Surrogate-model predictions

With ML-r2SCAN meta-GGA, we obtain for La2TaAg3SbAu5 in Cm, no. 8 a permittivity at 633 nm (ε1) of -0.6.

With ML-r2SCAN meta-GGA, we obtain for Sr2Ir2InSn3 in Cm, no. 8 a density of 8.75 g/cm³.